ML estimates for real and hypothetical materials.

At the ML-r2SCAN with HSE06's shift level, amorphous Ga₀.₄₉Se₀.₂As₀.₁₆Ge₀.₁₅ (remark: a learned potential made the glass; this method failed a lab check) shows a predicted Tauc gap energy ET of 0.88 eV.

According to ML-r2SCAN with HSE06's shift, amorphous Te₀.₄₆S₀.₄₆As₀.₀₈ (remark: a learned potential made the glass; this method failed a lab check) has a predicted Tauc gap energy ET of 0.78 eV.